Throughout this document, values are a machine-learned model's estimates of what the named functional would produce, not calculations or measurements. Some random noise has been added.

The short answer is that the ML-estimated hybrid DFT (HSE06) neutral-pair binding energy (positive when the pair is more stable than its separate neutral parts) for an extra Ag atom on the monolayer and an adsorbed Na atom on neighbouring sites in 1L-MoTe2 is 1.2 eV.
The entry for a vacancy with one Te on neighbouring lattice sites in diamond-cubic Ge (Fd-3m) after capturing interstitial Mo (remark: all defects neutral) records the ML-estimated hybrid DFT (HSE06) interstitial trapping energy as 2.89 eV.
The interfacial dopant segregation energy that ML-estimated DFT (r2SCAN) assigns to the TaNi2Ga/Si(110) heterointerface hosting Li at an interstitial site (remark: an idealized interface) is -0.87 eV.
Method: ML-estimated DFT (r2SCAN); property: work of separation after relaxation; structure: the Fe(110)/rock salt-structured NaCl(110) interface after the addition of F at 3.0 atoms per nm² (remark: not checked against measurements); value: about 0.62 J m⁻².
The ML-estimated DFT (r2SCAN) functional places the relaxed separation energy per unit area for Ru(0001) bonded to β-YF3-structured YF3(001) with B impurities at 4.6e14 cm⁻² in between (remark: not checked against measurements) at about 0.98 J m⁻².
The value we adopt for the ML-estimated hybrid DFT (HSE06) binding energy (positive if they attract) (between neutral defects) of the Li-Ca pair (Li_i–Ca_Al) in theta-alumina is about 5.8 eV.
With the ML-estimated hybrid DFT (HSE06) functional, the pairing energy (> 0 is attractive) for neutral defects for B_i-Ru_i in zinc-blende GeSi (F-43m, an ordered alloy) works out to about 1.9 eV.
